## GdSiS3 (R-3), Gd and Si on each other's sites, charge: 0
ML-r2SCAN+rVV10 results
ΔE for site exchange of a nearby atom pair: 3.31 eV

## amorphous Si72Zr28 oxide
ML-r2SCAN+rVV10 results
remark: a learned potential made the glass
per-atom formation energy: -3.13 eV atom⁻¹

## Ag(100) (Fm-3m) deposited on Lu2WO6(001) (P2/c)
ML-r2SCAN+rVV10 with HSE06 band edges results
remark: this method failed a lab check
φBn: 0.88 eV

## tetragonal K2MgSnTe4 (I-4)
ML-r2SCAN+rVV10 results
remark: without LO-TO splitting
highest Γ-point phonon frequency: 252 cm⁻¹

## K2BeGeS4 (I-4), (100) surface
ML-r²SCAN results
specific surface energy: 0.33 J m⁻²

## V3B2 on F-terminated diamond(001)
ML-r²SCAN results
specific interfacial energy: -0.99 J m⁻²

## orthorhombic SrVGe2O6 (Pbca)
ML-HSE results
predicted VBM–CBM gap: 1.65 eV

## Mn2SnC3 (Cmc21)
ML-r²SCAN results
rigidity modulus: 63 GPa

## Hf18Sc12Nb15Ge2 (P4/mmm), (001) surface
ML-r²SCAN results
E_vac − EF: 3.42 eV

## trigonal InSbTe (P-3m1), (0001) slab
ML-r2SCAN+rVV10 results
valence band maximum below the vacuum level: 5.07 eV

## amorphous Ba39Si33Ti28 oxynitride with 50% N
ML-r2SCAN+rVV10 results
remark: a learned potential made the glass
per-atom formation energy: -2.26 eV atom⁻¹

## BaTiO3(100) (P4mm) on a Li3Sb(111) (Fm-3m) substrate
ML-r2SCAN+rVV10 results
remark: this method failed a lab check
work of separation per unit area: 1.56 J m⁻²

## V5Se8 (Pm-3m), (211) surface
ML-r²SCAN results
specific surface energy: 0.53 J m⁻²

## Cu6AuZn2 (C2/m)
ML-r²SCAN results
unscreened plasma frequency: 8.00 eV

## Al(111)/lithium niobate-structured LiNbO3(11−20) stack
ML-r2SCAN+rVV10 results
remark: this method failed a lab check
interface separation energy: 1.15 J m⁻²

## ScPtIn2 (P4/nmm)
ML-r2SCAN, quasi-harmonic to first order results
average linear CTE at 300 K (r2SCAN): 14.3 10⁻⁶/K